orthorhombic Zn2SnO4 (010) [spinel (110)] grown on trigonal SrZn2As2 (10-11)
functional: ML-r2SCAN+rVV10 with HSE06 band edges
valence-band offset (Zn2SnO4 minus SrZn2As2): -2.63 eV

V2Ru13 (space group P-1), (032) surface
functional: ML-r²SCAN
work function: 4.87 eV

Sr3Si5 (space group Cmcm)
functional: ML-r²SCAN
compression modulus: 52 GPa

Pb (001) deposited on CdF2 (111)
functional: ML-r2SCAN+rVV10
remark: this method failed a lab check
W_sep: 0.44 J m-2